Properties predicted by machine learning.

When Si-terminated Mo3Si (110) covered by Au (111) is calculated with ML-r²SCAN+rVV10 (remark: this method failed a lab check), the interfacial cleavage energy is 2.57 J/m².

When Rb2NaSmBr6 (space group Fm-3m) is calculated with ML-r²SCAN+rVV10, the conduction-band effective mass is 1.55 mₑ.

When AgInSSe (space group Cc) is calculated with ML-r²SCAN+rVV10 (remark: without LO-TO splitting), the ω_max(Γ) is 311 1/cm.

When Ca3Ga2C4O14 (space group P321) is calculated with ML-r2SCAN, the predicted electronic band gap is 5.07 eV.

When LiCa5Mn2Zn2Ga2 (space group R-3m) is calculated with ML-r2SCAN, the predicted electronic band gap is 0.00 eV.

When the InAlSb (In fraction 0.25)/AlSb heterojunction on InP(001) is calculated with ML-HSE06 + spin-orbit coupling (remark: this method failed a lab check), the valence band offset ΔE_v (positive if lower in AlSb) is 0.20 eV.

We ran ML-HSE06 on the (100) surface plane of Ca2Ge2AsP3 (space group C2) (from the bulk band edges) and found that its valence band maximum below the vacuum level is 4.82 eV.

We ran ML-HSE06 on the (10-10) surface plane of Sc2O2Se (space group P6_3/mmc) (from the bulk band edges) and found that its valence band maximum below the vacuum level is 5.66 eV.